compound & method & remark & ΔE_v (first layer relative to the second layer) [eV] \\
\hline
PbZr0.75Sn0.25O3/SrSn0.75Ti0.25O3, strained to SrSn0.75Ti0.25O3 (001) & an ML model of a dielectric-dependent hybrid with spin–orbit coupling & this method failed a lab check & 1.1 \\
β-Al0.25In0.25Ga1.5O3/β-Al0.75Ga1.25O3, strained to β-Al1.5Ga0.5O3 (010) & an ML model of a dielectric-dependent hybrid with spin–orbit coupling & this method failed a lab check & 0.1 \\
β-Al0.5In0.5GaO3/β-Al0.5In0.25Ga1.25O3 on β-Ga2O3(−201) & an ML model of a dielectric-dependent hybrid with spin–orbit coupling & this method failed a lab check & 0.2 \\
YInO3/YLuO3 on Y0.5Bi0.5Ga0.75Lu0.25O3(001) & an ML model of a dielectric-dependent hybrid with spin–orbit coupling & this method failed a lab check & -0.3 \\
Sr0.5Pb0.5HfO3/BaSnO3 on LaInO3(001) & an ML model of a dielectric-dependent hybrid with spin–orbit coupling & this method failed a lab check & 1.2 \\
Sr0.5Pb0.5HfO3/LaGa0.5In0.5O3 on PbSnO3(001) & an ML model of a dielectric-dependent hybrid with spin–orbit coupling & this method failed a lab check & 0.8 \\
LaAlO3/CaGeO3 on PrScO3(001) & an ML model of a dielectric-dependent hybrid with spin–orbit coupling & this method failed a lab check & 0.2 \\
SrZrO3/Sr0.5Pb0.5ZrO3, strained to PbHfO3 (001) & an ML model of a dielectric-dependent hybrid with spin–orbit coupling & this method failed a lab check & -1.3 \\
β-AlGaO3/β-Al1.5In0.5O3, strained to β-Al0.5Ga1.5O3 (010) & an ML model of a dielectric-dependent hybrid with spin–orbit coupling & this method failed a lab check & 0.2 \\
β-Al1.5In0.5O3/β-In0.5Ga1.5O3, strained to β-Al1.25In0.5Ga0.25O3 (−201) & an ML model of a dielectric-dependent hybrid with spin–orbit coupling & this method failed a lab check & -0.4 \\
Sr0.5Ca0.5SnO3/Sr0.5Pb0.5ZrO3, strained to La0.5Y0.5Ga0.5Sc0.5O3 (001) & an ML model of a dielectric-dependent hybrid with spin–orbit coupling & this method failed a lab check & -1.8 \\
β-Al0.75Ga1.25O3/β-Al0.25In0.25Ga1.5O3 on β-Al0.5In0.5GaO3(010) & an ML model of a dielectric-dependent hybrid with spin–orbit coupling & this method failed a lab check & 0.0 \\
La0.5Bi0.5Ga0.25Sc0.75O3/LaAl0.75Sc0.25O3, strained to CaZrO3 (001) & an ML model of a dielectric-dependent hybrid with spin–orbit coupling & this method failed a lab check & 0.7 \\
SrZrO3/AgTaO3, strained to LSAT (001) & an ML model of a dielectric-dependent hybrid with spin–orbit coupling & this method failed a lab check & -1.1 \\
β-Al0.75In0.25GaO3/β-Al1.25In0.25Ga0.5O3, strained to β-Al1.25In0.5Ga0.25O3 (010) & an ML model of a dielectric-dependent hybrid with spin–orbit coupling & this method failed a lab check & 0.2 \\
β-Al0.75In0.25GaO3/β-Al1.25Ga0.75O3, strained to β-Al0.25In0.25Ga1.5O3 (010) & an ML model of a dielectric-dependent hybrid with spin–orbit coupling & this method failed a lab check & 0.1 \\